Estimates for ideal, clean interfaces

ML-estimated r2SCAN+rVV10 run on NbRuSb (110) (F-43m)/PrAlO3 (11-20) (R-3c) junction finished: work of interfacial separation = 1.8 J/m²
ML-estimated r2SCAN+rVV10 run on Ho (0001) (P63/mmc)/SrMg2Bi2 (0001) (P-3m1) junction (remark: this method failed a lab check: work of separation) finished: work of interfacial separation = 1.58 J/m²